Within ML-r2SCAN, CdAl2S4 (Pnma) (at 300 K) is found to have an isotopically pure lattice thermal conductivity of 4.4 W/(m K).
non-crystalline Bi18Se11Ge13S31Te27 was studied in ML-r2SCAN+D3 (remark: a learned potential made the glass), where its predicted gap without tail states equals 1.47 eV.
Bi_Sb in ordered In0.75Al0.25Sb (No. 215) was studied in ML-r2SCAN+rVV10 with HSE06 band edges (remark: further charges may be stable), where its transition level above valence band (0/-1) equals 0.88 eV.
Within ML-r2SCAN+U, FeNbNi2O6 (No. 1) is found to have a hole mass of 5.4 m_e.